According to ML-r2SCAN, LaPd2Zn (P63/mmc) has a formation energy of -0.77 eV/atom. According to ML-SCAN, Y2HfSnW2O12 (P2) has a formation energy of -2.90 eV/atom. At the ML-r2SCAN level, Ag2 S4 Sb1 Te1 (C2/c, No. 15) shows a formation energy of -0.09 eV/atom. According to ML-r2SCAN+U, Mn1 O2 Zn1 (I-42d, No. 122) has a formation energy of -1.82 eV/atom. According to ML-r2SCAN+rVV10, Ag1 Ge1 Li1 S3 (C2221, No. 20) has a formation energy of -0.66 eV/atom. At the ML-r2SCAN+rVV10 level, Bi8 Se1 (P-3m1, No. 164) shows a formation energy of -0.05 eV/atom. According to ML-r2SCAN, As1 Au3 Nd1 (P4/nmm, No. 129) has a formation energy of -0.64 eV/atom. According to ML-r2SCAN, Ba2ZnSiS5 (Cc) has a formation energy of -1.64 eV/atom.